# Properties predicted by machine learning for possibly hypothetical materials (not first-principles results)

Task: estimate the ML-PBEsol result for Ti4VGe3 in P-31m, No. 162.
Answer: incompressibility 151 GPa

Q: What does ML-r²SCAN give for La3Sc3SiAg3Pt in P4/nmm, No. 129?
A: The incompressibility is 69 GPa.